These calculated values have been blurred a little, so none is exact

GeO2 (space group P3121), In migration by the interstitial mechanism, α-quartz, charge +3; approximate r2SCAN; migration barrier (along [0 0 1]) 0.15 eV
InGaAs2 (space group P-4m2), Cl migration by the interstitial mechanism, ordered zinc-blende, charge -1; approximate r2SCAN (remark: The lowest form's or the saddle's largest moves, in the smaller cell and then in HSE06, add up to over 0.8 Å, so HSE06's value is less sure); migration barrier (within the (0 0 1) plane) 0.93 eV
ordered crystalline IGZO (space group P2/m), Br_i migration, singly negative; approximate HSE06 (remark: r2SCAN's barrier changed by -0.40 eV from the smaller supercell to the larger, so it may not be converged in the cell's size; In r2SCAN another form that isn't compact lies up to 0.2 eV below the one that the barrier counts from); migration barrier (along [0 1 0]) 0.89 eV
ordered zinc-blende SiGe (space group F-43m), Mn_i migration, singly positive, unpaired electrons: 4; approximate HSE06; migration barrier (in all three dimensions) 0.25 eV
anatase titanium dioxide (space group I41/amd), Si_i migration, net charge +4; approximate HSE06; migration barrier (in all three dimensions) 2.14 eV
diamond-cubic carbon (space group Fd-3m), Cl_i migration, singly negative; approximate r2SCAN (remark: The program warned of excitonic_instability at the lowest form or on the highest hop, so an electronic state may not be the lowest; At the highest saddle the closed shell isn't the lowest electronic state; If the spin changes on the way, to 2 unpaired electrons, the barrier in r2SCAN could be as low as 2.56 eV; If the spin changes on the way, to 2 unpaired electrons, the barrier in HSE06 could be as low as 2.89 eV); migration barrier (in all three dimensions) 2.98 eV
C54 titanium disilicide (space group Fddd), Vac_Ti-mediated In_Ti diffusion; approximate r2SCAN; migration barrier (along [1 0 1]) 4.02 eV
fluorite-type calcium fluoride (space group Fm-3m), Mg_i migration, doubly positive; approximate r2SCAN; migration barrier (in all three dimensions) 2.25 eV
BeO (space group P63mc), P migration by the interstitial mechanism, wurtzite, charge +5; approximate r2SCAN (remark: In r2SCAN another form that isn't compact lies up to 0.1 eV below the one that the barrier counts from); migration barrier (within the (0 0 1) plane) 3.92 eV
zinc-blende ZnS (space group F-43m), Ni_i migration, singly positive, unpaired electrons: 1; approximate r2SCAN (remark: The lowest form's or the saddle's largest moves, in the smaller cell and then in HSE06, add up to over 0.8 Å, so HSE06's value is less sure); migration barrier (in all three dimensions) 0.6 eV
zircon-type hafnium silicate (space group I41/amd), In_i migration, triply positive; approximate r2SCAN; migration barrier (along [0 0 1]) 0.13 eV
Ir (space group Fm-3m), Al migration by the vacancy mechanism, fcc, on Ir's site, paired with a vacancy of Ir; approximate r2SCAN; migration barrier (in all three dimensions) 2.18 eV
tetragonal tin monoxide (space group P4/nmm), interstitial vanadium diffusion, triply positive; approximate HSE06 (remark: The search reached its limit of time before it had tried every likely hop, so a lower path is likelier than usual; r2SCAN's barrier changed by +0.93 eV from the smaller supercell to the larger, so it may not be converged in the cell's size; The lowest form's or the saddle's largest moves, in the smaller cell and then in HSE06, add up to over 0.8 Å, so HSE06's value is less sure); migration barrier (within the (0 0 1) plane) 1.3 eV
zinc-blende gallium antimonide (space group F-43m), Vac_Ga-mediated Ge_Ga diffusion, doubly negative; approximate HSE06; migration barrier (in all three dimensions) 2.3 eV
zinc-blende ZnTe (space group F-43m), Cr_i migration, net charge 0, unpaired electrons: 4; approximate r2SCAN (remark: The search reached its limit of time before it had tried every likely hop, so a lower path is likelier than usual; In r2SCAN, at the highest saddle, a mostly filled level lies 0.15 eV above the host's conduction edge, so with that method's gap the defect may not hold this charge there; The lowest form's or the saddle's largest moves, in the smaller cell and then in HSE06, add up to over 0.8 Å, so HSE06's value is less sure); migration barrier (in all three dimensions) 0.39 eV
3C-silicon carbide (space group F-43m), Vac_Si-mediated Sn_Si diffusion, singly positive, unpaired electrons: 1; approximate r2SCAN; migration barrier (in all three dimensions) 7.31 eV
orthorhombic nickel monosilicide (space group Pnma), Vac_Ni-mediated Cr_Ni diffusion; approximate r2SCAN; migration barrier (along [0 1 0]) 2.92 eV
cuprite cuprous oxide (space group Pn-3m), Au_i migration, singly positive; approximate r2SCAN (remark: The lowest form's or the saddle's largest moves, in the smaller cell and then in HSE06, add up to over 0.8 Å, so HSE06's value is less sure); migration barrier (in all three dimensions) 0.27 eV
ZrSiO4 (space group I41/amd), Br migration by the interstitial mechanism, zircon-type, charge -1; approximate r2SCAN (remark: In r2SCAN a form with the displaced host atom further from the guest, or the host further rearranged, lies up to 1.1 eV below the lowest compact form); migration barrier (along [0 0 1]) 0.32 eV
HfO2 (space group P21/c), Si migration by the interstitial mechanism, monoclinic, charge +4; approximate r2SCAN; migration barrier (within the (1 0 0) plane) 2.17 eV
zinc-blende gallium arsenide (space group F-43m), Co_i migration, singly positive, unpaired electrons: 2; approximate r2SCAN (remark: The search reached its limit of time before it had tried every likely hop, so a lower path is likelier than usual); migration barrier (in all three dimensions) 0.56 eV
zinc-blende aluminum arsenide (space group F-43m), B_i migration, singly negative; approximate r2SCAN; migration barrier (in all three dimensions) 0.21 eV
garnet YAG (space group Ia-3d), Sb_i migration, net charge +5; approximate HSE06 (remark: In r2SCAN a form with the displaced host atom further from the guest, or the host further rearranged, lies up to 0.6 eV below the lowest compact form); migration barrier (in all three dimensions) 2.39 eV
β-gallium oxide (space group C2/m), B_i migration, triply positive; approximate r2SCAN; migration barrier (along [0 1 0]) 1.34 eV